Learned estimates of DFT results for known or invented materials (not calculations):

When a Ni3Ru electrode on amorphous ZrO2, with 7 O/nm² at the interface is calculated with ML-DFT-r2SCAN (remark: a learned potential made the glass; this method failed a lab check), the eWF is 5.3 eV.
We ran ML-r2SCAN+rVV10 on W(110) on TiSi2(111) (C54 structure) (remark: this method failed a lab check) and found that its ideal work of separation is 4.3 J m-2.
We ran ML-DFT-r2SCAN on a dilute Ge solute in Mn [P63/mmc] and found that its solution enthalpy referenced to the pure solute element is -0.6 eV.
We ran ML-r2SCAN+rVV10 on Ir(001) bonded to fluorite-type NiSi2(111) (remark: this method failed a lab check) and found that its ideal work of separation is 4.7 J m-2.